Machine-learning estimates, not calculations

estimated hybrid DFT (HSE06) predicts that Cl on S's site next to Sr on Mo's site in 2H-MoS2 (space group P63/mmc) has a binding energy (positive if they attract) (Fermi level at the conduction band's bottom) of 0.94 eV. ML-hybrid DFT (HSE06) predicts that the La(Y)-Si(Y) associate in C-type O3Y2 has a binding energy (positive if they attract) (La_Y(0) + Si_Y(+1) → La_Y–Si_Y(+1)) of 0.3 eV. ML-predicted hybrid DFT (HSE06) predicts that the Bi(Si)-Cu(i) associate in Si-I has a binding energy (positive if they attract) (Bi_Si(+1) + Cu_i(0) → Bi_Si–Cu_i(+1)) of 0.02 eV. estimated hybrid DFT (HSE06) gives the Ge(Al)-Te(N) associate in wurtzite AlN a binding energy (positive if they attract) (between neutral defects) of 2.6 eV. ML-hybrid DFT (HSE06) gives the Be(Hf)-N(i) associate in monoclinic HfO2 a binding energy (positive if they attract) (Be_Hf(-2) + N_i(+2) → Be_Hf–N_i(0)) of 3.09 eV. estimated hybrid DFT (HSE06) gives the Ag(In)-Ca(In) associate in ZB InP a binding energy (positive if they attract) (Ag_In(0) + Ca_In(-1) + h⁺ → Ag_In–Ca_In(0)) of 0.27 eV. ML-predicted hybrid DFT (HSE06) predicts that the Hf(Ga)-Va(Ga) associate in zinc blende AsGa has a binding energy (positive if they attract) (between neutral defects) of 1.64 eV. surrogate hybrid DFT (HSE06) gives Ca on Ga's site next to interstitial Ni in beta-Ga2O3 (space group C2/m) a binding energy (positive if they attract) (Ca_Ga(-1) + Ni_i(+1) → Ca_Ga–Ni_i(0)) of 0.58 eV.